Task: estimate the ML-HSE06 hybrid DFT result for a Si-on-Cu antisite defect in Cu2ZnSiTe4 (I-42m) (remark: further charges may be stable).
Answer: (0/+1) donor level above the valence band 0.96 eV

Q: What does ML-r2SCAN and r2SCAN+rVV10 give for K2NaAlP2 (Ibam)?
A: The εs is 9.6.

Task: estimate the ML-r2SCAN meta-GGA result for Ag2HfBr6 (P1).
Answer: ion-clamped dielectric constant (r²SCAN) 4.08

Task: estimate the ML-r2SCAN+rVV10 result for chalcopyrite InGaSb2.
Answer: average linear thermal expansion coefficient at 300 K 6.2 10⁻⁶/K

Task: estimate the ML-r2SCAN meta-GGA result for Co3P8H4 (Pnnm).
Answer: average linear thermal expansion coefficient at 300 K 10.4 10⁻⁶/K

Task: estimate the ML-evGW0 result for CsLi15O8 (F-43m).
Answer: predicted electronic band gap 7.57 eV

Task: estimate the ML-r2SCAN meta-GGA result for Mn3Al5Cu2Ni4Pd4 (Cmmm).
Answer: bulk elastic modulus 158 GPa

Q: What does ML-r2SCAN meta-GGA give for the (1 1 -2) surface plane of Sr14Nb6O29 (P1) (from the bulk band edges)?
A: The ionization energy is 4.90 eV.

Task: estimate the ML-r2SCAN+rVV10 result for the hexagonal PrBr3(10-10)/tetragonal ZrO2(100) interface, lattice match 2 (remark: this method failed a lab check).
Answer: W_sep 0.34 J m-2

Q: What does ML-r2SCAN meta-GGA give for BaIrZn2Ge (P4/mmm)?
A: The Drude plasma energy ħΩ_p is 3.37 eV.

Task: estimate the ML-r2SCAN+rVV10 with HSE06 band edges result for P63/mmc NiAs(10-10) on Fm-3m PbS(100) (remark: this method failed a lab check).
Answer: φBn 0.28 eV

Task: estimate the ML-r2SCAN+rVV10 result for CoH12C9SN12 (I41md).
Answer: shear modulus 8.4 GPa